{"compound": "HfTiO4", "space_group": "P2/m, monoclinic", "system": "T/K = 300", "method": "ML-r2SCAN+rVV10", "isotopically pure lattice thermal conductivity [W/mK]": 5.8}
{"compound": "Im-3m Nb(110) on P3121 Se(10-10)", "method": "ML-r2SCAN+rVV10 with HSE06 band edges", "remark": "this method failed a lab check", "n-type Schottky barrier height [eV]": 1.20}